Machine-learning estimates, not calculations

formula, functional, remark, ideal work of separation [J/m²]
Pm-3m SrMg(100) on top of Pa-3 MgSe2(100), ML-predicted r2SCAN+rVV10, this method failed a lab check: work of separation, 3.32
Pm-3m HoTl(111) on top of P-31c Ti3O(10-10), ML-predicted r2SCAN+rVV10, -, 2.77
P4mm BaTiO3(100) on top of I-4 Cu2ZnSnSe4(100), ML-predicted r2SCAN+rVV10, -, 0.51
Ga(010) bonded to Mo-terminated rhombohedral MoB2-structured MoB2(0001), ML-predicted r2SCAN+rVV10, "this method has passed no lab check, and failed one on pairs that react", 3.82